{"formula": "Cr3Fe2N", "sg": "P41212", "case": "(211) surface", "xc": "ML-DFT-PBEsol", "surface energy [J/m2]": 2.92}
{"formula": "ThAsTe", "sg": "Pnma", "xc": "ML-r2SCAN+D4", "shear modulus [GPa]": 45.6}
{"formula": "RuAl (110) bonded to PtSi (111)", "xc": "ML-r2SCAN+rVV10", "remark": "this method failed a lab check", "work of separation [J/m²]": 3.41}
{"formula": "Si4H2CuN2O2", "sg": "C2/c", "xc": "ML-r2SCAN+rVV10", "mean electron effective mass [m_e]": 1.82}
{"formula": "PbAl2S4", "sg": "P21/c", "case": "interstitial Al", "xc": "ML-hybrid DFT (HSE06)", "remark": "further charges may be stable", "transition level above valence band (0/-1) [eV]": 2.95}
{"formula": "hexagonal BaAgP (10-10)/α-AlAsO4 (10-12), lattice match 2", "xc": "ML-r2SCAN+rVV10 with HSE06 band edges", "valence offset (film less substrate) [eV]": 4.92}
{"formula": "cubic NaF (100) on tetragonal Ga2AsP (112) [zincblende (110)]", "xc": "ML-r2SCAN+rVV10", "remark": "this method failed a lab check", "work of separation [J/m²]": 0.28}
{"formula": "amorphous Si57Y38Ta5 oxide", "xc": "ML-hybrid DFT (HSE06)", "remark": "a learned potential made the glass", "predicted gap with tail states [eV]": 5.60}
{"formula": "Ti2Nb6SiSn3B4", "sg": "P-4m2", "xc": "ML-DFT (r2SCAN)", "phonon-limited resistivity at 300 K [μΩ cm]": 39.9}
{"formula": "amorphous Nb0.6Al0.22La0.18Ox", "xc": "ML-DFT (r2SCAN)", "remark": "a learned potential made the glass", "static dielectric constant": 19.5}
{"formula": "orthorhombic Cu2GeTe3 (010) on a proustite Ag3AsS3 (11-20) substrate", "xc": "ML-r2SCAN+rVV10 with HSE06 band edges", "remark": "this method failed a lab check", "electron barrier [eV]": 1.24}
{"formula": "CdIn2SiP4", "sg": "I-42m", "xc": "ML-DFT (r2SCAN)", "electronic permittivity by r2SCAN": 9.5}
{"formula": "K(BF4)Xe2", "sg": "Pm", "xc": "ML-r2SCAN+rVV10", "formation energy [eV/atom]": -2.39}
{"formula": "amorphous Ge7Se70Te23", "xc": "ML-r2SCAN+rVV10", "remark": "a learned potential made the glass", "density [g/cm³]": 4.65}
{"formula": "K2Ca4PtO9", "sg": "C2", "xc": "ML-DFT (r2SCAN)", "mean linear thermal expansion at 300 K [ppm/K]": 13.8}
{"formula": "hexagonal Zr3Al3C5 (0001) on cubic MgAg (100)", "xc": "ML-r2SCAN+rVV10", "remark": "this method failed a lab check", "work of separation [J/m²]": 2.10}